Machine-learning estimates (not first-principles results):

ML-PBEsol+U predicts that C10H5F5Fe (space group No. 11) has a high-frequency dielectric constant of 2.79.
ML-r²SCAN with HSE06 band edges predicts that ZrMo2 on Ge(001) (remark: this method failed a lab check) has an electron Schottky barrier of 0.43 eV.
ML-DFT (r2SCAN) predicts that the actinium manganese indium telluride AcMnInTe3 (space group No. 63) has an effective mass of holes of 0.72 m0.
ML-DFT (r2SCAN) gives Sc2SbAs (10-14) (space group No. 166) a vacuum work function of 4.27 eV.